Estimates, from a fitted model

For each compound: ML-estimated atomic volume Ω [Å³]; ML-estimated thermal conductivity k [W/(m K)]; ML-estimated melting point [K]; ML-estimated enthalpy of formation [eV/atom]; ML-estimated bulk modulus [GPa]
Sm3Nb2In3 is 25, 10.1, 1553, -0.39, 75
Si0.8Mn0.2O2 is 13.6, 5.2, 1456, -2.85, 65
Sn0.406Ge0.522SeBe0.072 is 25, 0.69, 807, -0.40, 33.2
Au0.9Ni0.1 is 16.3, 110, 1198, 0.03, 169
Ca3NCl3 is 23, 2.91, 1313, -2.24, 45.8
In5O5Br is 17.1, 3.03, 1458, -1.61, 92
ZrH12C6Se3F4 is 11.9, 1.60, 416, -0.60, 11.0
K2Hf2NiH12O6F12 is 11.0, 1.37, 668, -2.21, 27.1
Ag2SnF6 is 14.9, 1.31, 744, -2.00, 41.0
DySe2 is 23, 11.6, 1799, -1.73, 81
Nd6SbO12 is 15.0, 2.07, 2313, -3.41, 146
Cs2NaMg2H5Sn4O14 is 12.6, 1.57, 1198, -1.89, 66
Sr3Al2H6SO8F8 is 10.9, 1.22, 920, -2.69, 55
Er3Si3H6S3O14 is 11.2, 1.79, 1037, -2.38, 79
HfCuAs2 (hafnium copper arsenide) is 17.2, 9.7, 1471, -0.65, 116
BaMg2Sn0.06Pb1.94 is 30, 18.9, 1069, -0.47, 36.0
P21/c Ba2Ge(PS4)2 is 26, 1.06, 1195, -1.19, 30.6
HgSb2S4 is 25, 0.84, 758, -0.27, 24.9
LaBWO6 is 12.6, 3.43, 1735, -2.87, 114
K3Si3C8H4F11 is 13.5, 1.80, 519, -1.67, 15.9
Mn-Zn compound Mn3Zn is 13.5, 13.5, 1340, -0.08, 98
Sr2Sc2O5 (strontium scandium oxide) is 14.5, 2.96, 2186, -3.57, 118
AgLaSe2 (silver lanthanum selenide) is 26, 0.92, 1535, -1.49, 56
Al(SiO3)F is 12.2, 6.8, 1506, -3.43, 100
MgSi4Os3 is 14.2, 11.4, 1961, -0.42, 207
PPbClO2 is 17.8, 1.02, 887, -1.73, 43.0
NaBP2O7 is 11.7, 2.36, 1077, -2.55, 47.8
neodymium oxycyanamide (Nd2O2(CN2)) is 15.5, 4.85, 1972, -2.28, 114
Sc2Ge6Li16F4N4O15 is 10.9, 2.58, 1410, -2.27, 73
Rb2CeSe2N6 is 22, 1.93, 805, -0.48, 25.0
P21/c KP3SrO9 is 14.4, 1.31, 1203, -2.74, 43.2
Ba2Mg0.9Zn0.1WO6 is 13.3, 3.57, 2152, -3.00, 135